Properties predicted by machine learning (not first-principles results).

When melt-quenched amorphous Al₀.₇₂Te₀.₂₈OxNy (N/(N+O) = 0.54) is calculated with ML-r2SCAN+rVV10 (remark: a learned potential made the glass), the mass density ρ_m is 4.07 g/cc.